Machine-learning estimates.

Q: What does ML-r²SCAN + spin-orbit coupling give for triclinic C18H14ClP [P-1, No. 2]?
A: The E_g (r2SCAN+SOC) is 3.33 eV.

Task: estimate the ML-r²SCAN + spin-orbit coupling result for tetragonal SrAl2O4 [I-42d, No. 122].
Answer: E_g (r2SCAN+SOC) 4.83 eV

Q: What does ML-r²SCAN + spin-orbit coupling give for tetragonal CuAl3PN5 [P-42_1m, No. 113]?
A: The E_g (r2SCAN+SOC) is 2.01 eV.

Task: estimate the ML-r²SCAN + spin-orbit coupling result for rhombohedral LaAlH6 [R-3m, No. 166].
Answer: E_g (r2SCAN+SOC) 2.86 eV

Task: estimate the ML-r²SCAN + spin-orbit coupling result for Be2GeSiN4 [Pmn21].
Answer: E_g (r2SCAN+SOC) 4.81 eV

Task: estimate the ML-r²SCAN + spin-orbit coupling result for NaYHgF6 [P3].
Answer: E_g (r2SCAN+SOC) 3.78 eV

Task: estimate the ML-r²SCAN + spin-orbit coupling result for rhombohedral Cd2PbI6 [R-3m, No. 166].
Answer: E_g (r2SCAN+SOC) 2.21 eV

Q: What does ML-r²SCAN + spin-orbit coupling give for triclinic C19H21MnO3 [P1, No. 1]?
A: The E_g (r2SCAN+SOC) is 3.23 eV.

Task: estimate the ML-r²SCAN + spin-orbit coupling result for Ge5H9O4AsMo [Pna21].
Answer: E_g (r2SCAN+SOC) 2.45 eV

Q: What does ML-r²SCAN + spin-orbit coupling give for orthorhombic La4GdScCu2Te10 [Cmc2_1, No. 36]?
A: The E_g (r2SCAN+SOC) is 0.44 eV.

Task: estimate the ML-r²SCAN + spin-orbit coupling result for K2CuZnCl6 [I4/mmm].
Answer: E_g (r2SCAN+SOC) 0.81 eV

Task: estimate the ML-r²SCAN + spin-orbit coupling result for tetragonal Fr3Pb2F7 [I4/mmm, No. 139].
Answer: E_g (r2SCAN+SOC) 2.76 eV

Task: estimate the ML-r²SCAN + spin-orbit coupling result for orthorhombic Sr3Al2GaSbP4 [Cmmm, No. 65].
Answer: E_g (r2SCAN+SOC) 0.47 eV

Task: estimate the ML-r²SCAN + spin-orbit coupling result for monoclinic Y2ZrGeTe6 [C2, No. 5].
Answer: E_g (r2SCAN+SOC) 0.58 eV

Task: estimate the ML-r²SCAN + spin-orbit coupling result for monoclinic NaLiMgSbF6 [C2/c, No. 15].
Answer: E_g (r2SCAN+SOC) 1.89 eV

Q: What does ML-r²SCAN + spin-orbit coupling give for cubic carnegieite NaAlSiO4?
A: The E_g (r2SCAN+SOC) is 5.40 eV.

Q: What does ML-r²SCAN + spin-orbit coupling give for cubic LiZrIrSn [F-43m, No. 216]?
A: The E_g (r2SCAN+SOC) is 1.60 eV.

Task: estimate the ML-r²SCAN + spin-orbit coupling result for trigonal GaPHI [P3m1, No. 156].
Answer: E_g (r2SCAN+SOC) 0.85 eV

Task: estimate the ML-r²SCAN + spin-orbit coupling result for monoclinic NiTiSnO3 [P2_1/m, No. 11].
Answer: E_g (r2SCAN+SOC) 0.38 eV

Task: estimate the ML-r²SCAN + spin-orbit coupling result for orthorhombic K2BaCdP2 [Pmc2_1, No. 26].
Answer: E_g (r2SCAN+SOC) 0.80 eV

Q: What does ML-r²SCAN + spin-orbit coupling give for KNbGe3As4O19 [P1]?
A: The E_g (r2SCAN+SOC) is 3.61 eV.

Task: estimate the ML-r²SCAN + spin-orbit coupling result for tetragonal CsPdPS4 [I4/mcm, No. 140].
Answer: E_g (r2SCAN+SOC) 1.72 eV

Q: What does ML-r²SCAN + spin-orbit coupling give for monoclinic Sc2Zr2O7 [C2/m, No. 12]?
A: The E_g (r2SCAN+SOC) is 4.82 eV.

Task: estimate the ML-r²SCAN + spin-orbit coupling result for rhombohedral K2YNaBr6 [R-3, No. 148].
Answer: E_g (r2SCAN+SOC) 4.83 eV